Estimates for ideal, clean interfaces

trigonal MgCl₂(0001) deposited on orthorhombic MgB₇(001)
functional: ML-estimated r2SCAN+rVV10
work of separation: 0.29 J/m^2

bcc Cs(110) deposited on L12 NbIr₃(100)
functional: ML-estimated r2SCAN+rVV10
work of separation: 1.36 J/m^2

orthorhombic TlI(010) deposited on hexagonal Na₃As(101̄0)
functional: ML-estimated r2SCAN+rVV10
work of separation: 0.37 J/m^2

hexagonal Hf₅Si₃(101̄0) deposited on rhombohedral BiAlO₃(112̄0)
functional: ML-estimated r2SCAN+rVV10
remark: this method failed a lab check: work of separation
work of separation: 4.12 J/m^2

P-31c Ti3O(0001) on C2/m NbAs2(10-1)
functional: ML-estimated r2SCAN+rVV10
work of separation: 3.33 J/m^2

tetragonal NbP(001) deposited on scheelite-type HfGeO₄(001)
functional: ML-estimated r2SCAN+rVV10
remark: this method failed a lab check: work of separation
work of separation: 2.68 J/m^2

monoclinic Ni₃Sn₄(001) deposited on tetragonal RbN₃(001)
functional: ML-estimated r2SCAN+rVV10
remark: this method failed a lab check: work of separation
work of separation: 0.51 J/m^2

Cmcm TaB(111) on R-3m RbSmO2(10-11)
functional: ML-estimated r2SCAN+rVV10
remark: this method failed a lab check: work of separation
work of separation: 0.66 J/m^2

monoclinic BiSe₂(100) deposited on tetragonal LaCuOSe(102)
functional: ML-estimated r2SCAN+rVV10
work of separation: 0.74 J/m^2

Nb-terminated Nb₂AlC(0001) with a Rh(001) overlayer
functional: ML-estimated r2SCAN+rVV10
remark: this method has passed no lab check, and failed one on pairs that react
work of separation: 6.5 J/m^2

I41/amd YSi2(001) on P4/mmm FePt(101)
functional: ML-estimated r2SCAN+rVV10
work of separation: 3.13 J/m^2

P-3m1 HfSe2(0001) on I-42d CuInS2(101)
functional: ML-estimated r2SCAN+rVV10
work of separation: 0.21 J/m^2